Estimates for ideal, clean interfaces

{"formula": "P63/mmc Mg(0001) on C2/m In2Ge2O7(110)", "xc": "ML-estimated r2SCAN+rVV10", "remark": "this method failed a lab check: work of separation", "work of separation (WoS) [J m⁻²]": 2.07}